Estimated by a model fitted to DFT

Q: What does surrogate HSE give for a complex of a Ni interstitial and a Na-on-Zn substitution in sphalerite ZnSe?
A: The binding energy of the complex (energy cost of separating the pair) for neutral defects is 1.7 eV.

Task: estimate the ML-predicted HSE result for a complex of a Cu interstitial and a Ti-on-Hf substitution in monoclinic HfO2.
Answer: binding energy of the complex (energy cost of separating the pair) for Fermi level in the middle of the gap 0.41 eV

Q: What does ML-predicted HSE give for a complex of a Ca-on-Ga substitution and an As-on-Ga antisite defect in zinc-blende GaAs (F-43m)?
A: The binding energy of the complex (energy cost of separating the pair) for (As_Ga-Ca_Ga) (q = -1) from As_Ga (q = 0) + Ca_Ga (q = -1) is 0.17 eV.

Task: estimate the ML-HSE result for a complex of a Zn-on-Si substitution and a Lu-on-Si substitution in β-Si3N4 (P6_3/m).
Answer: binding energy of the complex (energy cost of separating the pair) for (Lu_Si-Zn_Si) (q = +1) from Lu_Si (q = +1) + Zn_Si (q = 0) 1.03 eV

Q: What does surrogate HSE give for Na on Al's site next to interstitial Co in α-Al2O3 (R-3c)?
A: The binding energy of the complex (energy cost of separating the pair) for (Na_Al-Co_i) (q = +2) from Na_Al (q = 0) + Co_i (q = +2) is 1.92 eV.

Task: estimate the ML-predicted HSE result for Be on Mg's site next to Sc on Mg's site in MgO (Fm-3m).
Answer: binding energy of the complex (energy cost of separating the pair) for (Be_Mg-Sc_Mg) (q = +1) from Be_Mg (q = 0) + Sc_Mg (q = +1) 0.21 eV

Task: estimate the estimated HSE result for Fe on Ga's site next to interstitial Ni in beta-Ga2O3 (C2/m).
Answer: binding energy of the complex (energy cost of separating the pair) for neutral defects 0.43 eV

Q: What does surrogate HSE give for Sc on C's site next to interstitial C in 4H-SiC (P63mc)?
A: The binding energy of the complex (energy cost of separating the pair) for (Sc_C-C_i) (q = 0) from Sc_C (q = 0) + C_i (q = 0) is 2.16 eV.